# Properties predicted by machine learning for real and hypothetical materials (not simulated directly)

Within ML-r2SCAN+rVV10, amorphous Sc₀.₄₄P₀.₃₉Mg₀.₁₇O₁.₈₀₅ (remark: a learned potential made the glass) is found to have an elastic modulus of 89 GPa.

amorphous Ge45As3Te28Se24 was studied in ML-r2SCAN+rVV10 (remark: a learned potential made the glass), where its elastic modulus equals 27.5 GPa.

amorphous Fe60B24Sc8Ga8 was studied in ML-r2SCAN (remark: a learned potential made the glass; the modulus is about 15% above a fully relaxed glass's), where its elastic modulus equals 153 GPa.

Within ML-r2SCAN, La₀.₆₈Al₀.₃₂ glass (remark: a learned potential made the glass; the modulus is about 15% above a fully relaxed glass's) is found to have an elastic modulus of 37.0 GPa.

Within ML-r2SCAN+rVV10, amorphous La₀.₀₉Ge₀.₁₈Se₀.₇₃ (remark: a learned potential made the glass) is found to have an elastic modulus of 17.0 GPa.

amorphous Ge₀.₄₅Al₀.₃₇Bi₀.₁₈O₁.₇₂₅ was studied in ML-r2SCAN+rVV10 (remark: a learned potential made the glass), where its elastic modulus equals 76 GPa.

Fe₀.₇₃Zr₀.₁₄Al₀.₁₃ glass was studied in ML-r2SCAN (remark: a learned potential made the glass; the modulus is about 15% above a fully relaxed glass's), where its elastic modulus equals 125 GPa.

Ti₀.₈₄Si₀.₀₄B₀.₁₂ glass was studied in ML-r2SCAN (remark: a learned potential made the glass; the modulus is about 15% above a fully relaxed glass's), where its elastic modulus equals 112 GPa.

amorphous Fe₀.₂₃C₀.₇₇ (density 2.933 g/cm³) was studied in ML-r2SCAN+rVV10 (remark: a learned potential made the glass), where its elastic modulus equals 479 GPa.

Within ML-r2SCAN+rVV10, amorphous C60Ca24La16 oxide (remark: a learned potential made the glass) is found to have an elastic modulus of 60 GPa.

amorphous Hf₀.₅₁Mg₀.₄₃Ta₀.₀₆O₁.₆ was studied in ML-r2SCAN+rVV10 (remark: a learned potential made the glass), where its elastic modulus equals 140 GPa.

Within ML-r2SCAN+rVV10, amorphous Ca45In37Cu18 oxide (remark: a learned potential made the glass) is found to have an elastic modulus of 83 GPa.